Values estimated by a neural network:

ML-DFT-HSE06 run on Al2SiTe (space group I-42d, No. 122) finished: estimated Eg = 1.52 eV
ML-HSEsol run on NbRb3S4 (space group Pnma, No. 62) finished: estimated Eg = 3.47 eV
ML-DFT-HSE06 run on Ag2TmNpO6 (space group P21/c) (remark: 4f levels left out) finished: estimated Eg = 2.02 eV
ML-DFT-HSE06 run on Ba3Ce2HfP6 (space group C2/m, No. 12) finished: estimated Eg = 0.73 eV
ML-GW (G0W0@r2SCAN) run on BeS2Zn (space group Pmn21, No. 31) finished: estimated Eg = 4.68 eV
ML-DFT-HSE06 run on Cl3HgNa (space group Pnma, No. 62) finished: estimated Eg = 3.90 eV
ML-DFT-HSE06 run on P4O3F9 (space group P1) finished: estimated Eg = 5.81 eV
ML-PBE0 run on LaLuO6RaTi (space group F-43m, No. 216) finished: estimated Eg = 5.24 eV
ML-DFT-HSE06 run on KTeAsO6 (space group Ima2) finished: estimated Eg = 3.40 eV
ML-GW (G0W0@r2SCAN) run on Nb36O96PdSr5 (space group Pm, No. 6) finished: estimated Eg = 2.73 eV
ML-DFT-HSE06 run on Cl6Hg3Te2U (space group C2/m, No. 12) finished: estimated Eg = 2.58 eV
ML-DFT-HSE06 run on CaF6Hf (space group Immm, No. 71) finished: estimated Eg = 9.39 eV